| crystal | symmetry | case | theory | remark | result |
|---|---|---|---|---|---|
| GeO2 (01-11) [P3121] covered by Sb2Te3 (0001) [R-3m], lattice match 2 | - | - | ML-r2SCAN+rVV10 with HSE06 band edges | - | valence band step from GeO2 to Sb2Te3 3.74 eV |
| Ba3FeN2F4 | P63mc, no. 186 | - | ML-DFT (r2SCAN) | - | shear modulus G 27.3 GPa |
| CaRh2Si2 | I4/mmm, no. 139 | - | ML-hybrid DFT (HSE06) | - | predicted energy gap 0.00 eV |
| Pt (110)/single-layer antimonene | - | - | ML-r2SCAN+rVV10 | - | W_ad (unrelaxed) 3.27 J/m2 |
| Dy2HfO5 | Cmcm, no. 63 | - | ML-r2SCAN, quasi-harmonic to first order | - | α_V/3 at 300 K (r2SCAN) 3.7 ×10⁻⁶ K⁻¹ |
| HfNiPd | Amm2 | (119) surface | ML-DFT (r2SCAN) | - | r²SCAN ΔE_ads(F) -2.46 eV |
| BeGaBO4 | R-3, no. 148 | - | ML-DFT (r2SCAN) | - | average lattice thermal conductivity κ_L at 300 K without isotope scattering (Boltzmann transport equation, r2SCAN) 19.7 W m⁻¹ K⁻¹ |
| InPd2Zn | Fm-3m | (111) surface | ML-DFT (r2SCAN) | - | work function φ 4.38 eV |
| HfSi2 (101) with a Re (0001) overlayer | - | - | ML-r2SCAN+rVV10 | this method failed a lab check | interface separation energy 4.05 J/m2 |
| ThGa3 | P63/mmc, no. 194 | - | ML-DFT (r2SCAN) | - | predicted energy gap 0.00 eV |
| Mn2Pd4GeSb | R-3m, no. 166 | - | ML-DFT (r2SCAN) | - | bulk modulus 136 GPa |
| F-43m InP(110) on Fm-3m ThN(100), fit 2 | - | - | ML-r2SCAN+rVV10 | this method failed a lab check | work of separation per unit area 1.58 J/m2 |
| HfPt3/α-Ga2O3 (0001) contact | - | - | ML-DFT (r2SCAN) | - | interfacial energy 0.84 J/m2 |
| Cr15Si2B | P42/mmc, no. 131 | - | ML-DFT (r2SCAN) | - | orientation-averaged linear expansion coefficient α(300 K) 9.6 ×10⁻⁶ K⁻¹ |
| Rb2TaSbO6 | P4/mmm | - | ML-DFT (r2SCAN) | - | predicted energy gap 1.14 eV |
| NiFe2O4 (011) [Imma] [spinel (111)] covered by ZnSe (110) [F-43m] | - | - | ML-r2SCAN+rVV10 with HSE06 band edges | - | valence band step from NiFe2O4 to ZnSe 0.73 eV |
| Cs2Ge4O9 | P63/m, no. 176 | - | ML-r2SCAN, quasi-harmonic to first order | - | α_V/3 at 300 K (r2SCAN) 7.2 ×10⁻⁶ K⁻¹ |
| PbGeO3/BaSnO3 on LSAT(001) | - | - | an ML model of a dielectric-dependent hybrid with spin–orbit coupling | this method failed a lab check | valence band step from BaSnO3 to PbGeO3 1.42 eV |
| Hf–Nb–O glass (25.1 at.% Hf, 7.1 at.% Nb and 67.8 at.% O) | - | - | ML-r2SCAN+rVV10 | a learned potential made the glass | ΔE_f -3.53 eV per atom |
| Cu2MoO3 | P4mm, no. 99 | (100) surface plane | ML-DFT (r2SCAN) | - | work function φ 4.66 eV |
| BaLiCaCrSb2 | P-1, no. 2 | - | ML-DFT (r2SCAN) | without LO-TO splitting | top zone-centre optical mode 324 cm⁻¹ |
| LiPaCl5 | C2/c, no. 15 | - | ML-r2SCAN+rVV10 | - | valence-band hole effective mass 48 mₑ |
| NdVO3 | P-1, no. 2 | - | ML-r2SCAN+U | without LO-TO splitting | top zone-centre optical mode 668 cm⁻¹ |
| Li5Ta3Nb6Ag10O30 | P1, no. 1 | - | ML-r2SCAN+rVV10 | - | bulk modulus 123 GPa |